Surrogate-model predictions

rutile tin(IV) oxide, Nb substitutional on Sn next to a Ta substitutional on Sn (Nb(Sn)–Ta(Sn)) | ML-predicted HSE | binding energy (positive if they attract) (between neutral defects): -0.22 eV
CuAu-I ordered InGaAs2 in P-4m2, I on As's site next to Li on In's site, an ordered alloy | ML-estimated HSE | binding energy (positive if they attract) (between neutral defects): 2.61 eV
gallium monoarsenide, Ti substitutional on Ga next to H at an interstitial site (Ti(Ga)–H(i)) | ML-HSE | binding energy (positive if they attract) (Ti_Ga(0) + H_i(+1) → Ti_Ga–H_i(+1)): 0.27 eV
monoclinic zirconium oxide, As substitutional on Zr next to C at an interstitial site (As(Zr)–C(i)) | surrogate HSE | binding energy (positive if they attract) (As_Zr(-1) + C_i(+1) → As_Zr–C_i(0)): 2.08 eV
sinoite (disilicon dinitride oxide), Mg substitutional on Si next to a Ta substitutional on Si (Mg(Si)–Ta(Si)) | ML-estimated HSE | binding energy (positive if they attract) (Mg_Si(-2) + Ta_Si(0) → Mg_Si–Ta_Si(-2)): 0.37 eV
A-type lanthanum(III) oxide, Li substitutional on La next to Cu at an interstitial site (Li(La)–Cu(i)) | ML-HSE | binding energy (positive if they attract) (between neutral defects): 5.84 eV
m-hafnium dioxide, Zr substitutional on Hf next to Fe at an interstitial site (Zr(Hf)–Fe(i)) | ML-predicted HSE | binding energy (positive if they attract) (Zr_Hf(0) + Fe_i(+4) → Zr_Hf–Fe_i(+4)): 0.08 eV
ordered Hf0.5Zr0.5O2 in Pc, #7, C substitutional on O next to a Zn substitutional on Zr (C(O)–Zn(Zr)), chemically ordered alloy | ML-estimated HSE | binding energy (positive if they attract) (C_O(+6) + Zn_Zr(-1) → C_O–Zn_Zr(+5)): 2.8 eV
indium gallium zinc oxide in P2/m, #10, Be substitutional on Ga next to Cr at an interstitial site (Be(Ga)–Cr(i)), chemically ordered alloy | ML-estimated HSE | binding energy (positive if they attract) (between neutral defects): 3.1 eV
germanium, substitutional P dopant next to K at an interstitial site (P(Ge)–K(i)) | surrogate HSE | binding energy (positive if they attract) (between neutral defects): 0.13 eV
gallium mononitride, Re substitutional on Ga next to a Sc substitutional on Ga (Re(Ga)–Sc(Ga)) | estimated HSE | binding energy (positive if they attract) (Re_Ga(-1) + Sc_Ga(0) → Re_Ga–Sc_Ga(-1)): 0.2 eV
rutile titanium(IV) oxide, Al substitutional on Ti next to a Te substitutional on O (Al(Ti)–Te(O)) | surrogate HSE | binding energy (positive if they attract) (Al_Ti(-1) + Te_O(+6) → Al_Ti–Te_O(+5)): 1.19 eV
rutile GeO2 in P42/mnm, Cu on Ge's site next to interstitial C | ML-estimated HSE | binding energy (positive if they attract) (Cu_Ge(-3) + C_i(+1) → Cu_Ge–C_i(-2)): 2.31 eV
bixbyite indium sesquioxide, B substitutional on In next to Li at an interstitial site (B(In)–Li(i)) | surrogate HSE | binding energy (positive if they attract) (Fermi level at the conduction band's bottom): 0.59 eV
2H-tungsten(IV) sulfide, Be substitutional on W next to a Re substitutional on W (Be(W)–Re(W)) | ML-estimated HSE | binding energy (positive if they attract) (between neutral defects): 1.47 eV
h-boron nitride, Lu substitutional on B next to Ni at an interstitial site (Lu(B)–Ni(i)) | ML-HSE | binding energy (positive if they attract) (Fermi level at mid-gap): 1.12 eV
zinc-blende Si0.5Ge0.5 in F-43m, #216, Mg substitutional on Si next to Co at an interstitial site (Mg(Si)–Co(i)), chemically ordered alloy | ML-predicted HSE | binding energy (positive if they attract) (Mg_Si(-2) + Co_i(+1) → Mg_Si–Co_i(-1)): 0.96 eV
aluminium nitride, In substitutional on Al next to a missing Al atom (In(Al)–v(Al)) | surrogate HSE | binding energy (positive if they attract) (In_Al(0) + v_Al(-2) → In_Al–v_Al(-2)): 0.16 eV
hafnium(IV) silicate in I41/amd, #141, missing O atom next to a missing Si atom (v(O)–v(Si)) | estimated HSE | binding energy (positive if they attract) (Fermi level at the valence band's top): 2.53 eV
cadmium(II) telluride, As substitutional on Te next to an I substitutional on Te (As(Te)–I(Te)) | ML-estimated HSE | binding energy (positive if they attract) (Fermi level at the valence band's top): -0.01 eV
zinc monoxide, Sr substitutional on Zn next to a missing O atom (Sr(Zn)–v(O)) | ML-estimated HSE | binding energy (positive if they attract) (between neutral defects): 0.25 eV
rhombohedral lanthanum aluminum oxide in R-3c, #167, Zn substitutional on La next to a missing Al atom (Zn(La)–v(Al)) | ML-predicted HSE | binding energy (positive if they attract) (Fermi level at mid-gap): -0.09 eV
carbon in Fd-3m, #227, substitutional Cl dopant next to Fe at an interstitial site (Cl(C)–Fe(i)) | ML-predicted HSE | binding energy (positive if they attract) (Fermi level at the conduction band's bottom): 4.05 eV
corundum (aluminium oxide), La substitutional on Al next to a Li substitutional on Al (La(Al)–Li(Al)) | estimated HSE | binding energy (positive if they attract) (La_Al(0) + Li_Al(0) → La_Al–Li_Al(0)): 1.46 eV